orthorhombic perovskite-type SrHfO3(001) covered by Ga(010) by ML-r²SCAN+rVV10 (remark: this method failed a lab check) -> work of separation (WoS) 1.17 J/m²
MnSb2O6 (P-31m) by ML-r²SCAN+U and HSE06 -> optical dielectric constant 3.68